# Machine-learning estimates for real and hypothetical materials (not first-principles results)

Formula & Symmetry & System & Theory & Remark & Result \\
\hline
Lu2NiO3(O2) & C2/m & - & ML-r²SCAN+U & - & phonon free energy at 600 K -51 meV/atom \\
DyRbTe2 & R-3m & - & ML-r²SCAN+rVV10 and r²SCAN & - & sum of infrared (IR) band intensities 590 km/mol \\
Co6W6Si & R-3m & - & ML-r2SCAN & - & hyperbolic spectral bandwidth Δ(ħω) 0.000 eV \\
CuRb2GeS4 & I-4 & - & ML-r2SCAN & - & reflectivity at the dip 8.2 % \\
AgPt12B6 & Im-3 & - & ML-r2SCAN & - & density of states at the Fermi energy 0.285 per eV per atom \\
Pd2Sn16Ta2RaBa2 & R-3m & - & ML-r2SCAN & - & ε″ (interband, 5 eV) 5.95 \\
ScOCl & Pmmn & point defect Se_Cl & ML-r²SCAN+rVV10 with HSE06 band edges & further charges may be stable & charge-state transition level (0/−) under the CBM 2.93 eV \\
V2NbKO8 & Pnma & - & ML-r2SCAN & - & 12 component of the elastic stiffness tensor in Voigt notation 26 GPa \\